O1 Se1 Zr1 [P2$_{1}$3], aluminum incorporated on the zirconium sublattice / ML-r²SCAN with HSE06 band edges (remark: further charges may be stable) / acceptor ionization energy (0/-): 0.4 eV
Ti3FeC [Cmcm] / ML-DFT-r2SCAN / Drude plasma frequency calculated with r2SCAN: 2.1 eV
Ba2 Hf1 S6 Tl2 [C2/m] / ML-r²SCAN+rVV10 / conduction-band effective mass: 0.6 m0
Rb3Ac3NpS8 [R-3m], Mn on Np's site / ML-DFT-HSE06 (remark: further charges may be stable) / acceptor ionization energy (0/-): 1.0 eV
Ti2AlC on ZnO(0001) / ML-r²SCAN with HSE06 band edges (remark: this method failed a lab check) / Schottky barrier to the conduction band: -0.6 eV
MgFeVO4 [P41] / ML-r²SCAN+U (remark: without LO-TO splitting) / top zone-centre optical mode: 687 1/cm
Ag1 Cu1 Ge1 Se3 [Cc] / ML-r²SCAN+rVV10, without spin-orbit coupling, over all directions / conduction-band effective mass: 0.09 m0
Ba1 Ca1 P2 Zn1 [Cmc2$_{1}$] / ML-r²SCAN+rVV10 / effective hole mass: 0.5 m0